Formula & Space group & Theory & Bulk resistivity at room temperature [μΩ·cm] \\
\hline
TaGa3 & I4/mmm & ML-r2SCAN & 28 \\